Formula & Symmetry & System & Functional & Result \\
\hline
Zn3BeS4 & Pmn21 & - & ML-r2SCAN+rVV10 & formation energy -1.03 eV per atom \\
Ra3BaB16O28 & P21/c & T = 300 K & ML-DFT (r2SCAN) & isotopically pure lattice thermal conductivity 1.51 W/(m K) \\
Cs6Cd6Te11 & Pmc21 & - & ML-hybrid DFT (HSE06) & estimated band gap 1.47 eV \\
RbLiGa2Cl8 & R-3 & - & ML-hybrid DFT (HSE06) & estimated band gap 6.11 eV \\